Cs3Cu3Pd2S8 in C2; ML-r²SCAN + spin-orbit coupling; valence spin splitting 3.53 meV
La6Th4Ga3Fe9 in P6_3mc; ML-r2SCAN meta-GGA; reflectance (550 nm) 59.0 %
Ba4TeSe3 in Pmm2; ML-r²SCAN+rVV10 and r²SCAN; size of hydrostatic d 0.44 pC/N
CaY2HfO6 in R3; ML-r2SCAN meta-GGA; estimated gap slope with log volume -3.89 eV